Estimates for ideal, clean interfaces

Sb2Te(0001) deposited on CaAgAs(10-10)
functional: ML-estimated r²SCAN+rVV10
remark: this method failed a lab check: work of separation
W_sep: 0.86 J m-2

Al(001)/SnO2(101)
functional: ML-estimated r²SCAN+rVV10
remark: this method failed a lab check: a work of adhesion's change between two substrates
W_sep: 2.75 J m-2

P21/c MoO2(10-1) on R-3m RbTbS2(10-14)
functional: ML-estimated r²SCAN+rVV10
remark: this method failed a lab check: work of separation
W_sep: 0.56 J m-2

CuPd(110)/HfSi2(111)
functional: ML-estimated r²SCAN+rVV10
remark: this method has passed no lab check, and failed one on pairs that react
W_sep: 3.72 J m-2

Pd3Sn(100) deposited on LaCu2(10-11)
functional: ML-estimated r²SCAN+rVV10
W_sep: 3.31 J m-2

V6Si5(011) deposited on NdGa2(0001)
functional: ML-estimated r²SCAN+rVV10
W_sep: 3.01 J m-2

Mo(100) deposited on AgInO2(01-12)
functional: ML-estimated r²SCAN+rVV10
remark: this method failed a lab check: work of separation
W_sep: 2.68 J m-2

V6Si5(010) deposited on Gd2BiO2(101)
functional: ML-estimated r²SCAN+rVV10
W_sep: 2.07 J m-2

Be(0001)/V2C(111)
functional: ML-estimated r²SCAN+rVV10
remark: this method has passed no lab check, and failed one on pairs that react
W_sep: 3.35 J m-2

F-43m InSb(110) on Fm-3m NaCl(110)
functional: ML-estimated r²SCAN+rVV10
W_sep: 0.21 J m-2

Cmcm Sr2Ta2O7(010) on R-3m Ba3As2O8(01-12)
functional: ML-estimated r²SCAN+rVV10
W_sep: 1.17 J m-2

MgS(100) deposited on hexagonal CdSe(11-20)
functional: ML-estimated r²SCAN+rVV10
W_sep: 0.34 J m-2